At the ML-r2SCAN+rVV10 level, Nb (110) on top of rutile-type RuO$_{2}$ (110) (remark: this method failed a lab check) shows a work of separation W$_{sep}$ of 4.85 J/m². At the ML-r2SCAN+rVV10 level, CoAl (110) on top of fluorite-type BaF$_{2}$ (111) (remark: this method failed a lab check) shows a work of separation W$_{sep}$ of 0.53 J/m².